Machine-learning estimates, not calculations

Crystal & Functional & Remark & Result \\
\hline
Heusler Co$_2$MnSn(100)/1T'-MoTe$_2$(001) junction & surrogate r²SCAN+rVV10 & - & ideal work of separation (W$_{sep}$) 1.77 J/m2 \\
tetragonal HfH$_2$(101)/trigonal Co$_2$AlSi$_2$(11$\bar{2}$0) junction & surrogate r²SCAN+rVV10 & - & ideal work of separation (W$_{sep}$) 2.52 J/m2 \\
Tl(0001) on ZnF2(110) (rutile structure) & surrogate r²SCAN+rVV10 & this method failed a lab check: a work of adhesion's change between two substrates & separation work 0.52 J/m2 \\
cubic SrPd$_2$(110)/hexagonal ZnO(11$\bar{2}$0) junction & surrogate r²SCAN+rVV10 & this method failed a lab check: work of separation & ideal work of separation (W$_{sep}$) 1.72 J/m2 \\
pyrite-type PtAs$_2$(100)/PbFCl-type NdSF(001) junction & surrogate r²SCAN+rVV10 & - & ideal work of separation (W$_{sep}$) 0.74 J/m2 \\
Cu(111)/RuB$_2$(110) interface & surrogate r²SCAN+rVV10 & this method has passed no lab check, and failed one on pairs that react & separation work 3.42 J/m2 \\
Fm-3m CaO(100) on Cmcm Sr2Ta2O7(010) & surrogate r²SCAN+rVV10 & - & ideal work of separation (W$_{sep}$) 0.73 J/m2 \\
Y(0001)/IrO$_2$(110) interface & surrogate r²SCAN+rVV10 & this method has passed no lab check, and failed one on pairs that react & separation work 5.93 J/m2 \\